Machine-learning estimates, not calculations

formula, method, remark, work per unit area to separate the interface into two free surfaces [J/m^2]
monoclinic Ta2Se3(10-1) on tetragonal SrO2(001), estimated r²SCAN+rVV10, this method failed a lab check: work of separation, 0.35
P-3m1 Ni2In3(0001) on I-4 Ni3P(110), estimated r²SCAN+rVV10, -, 2.1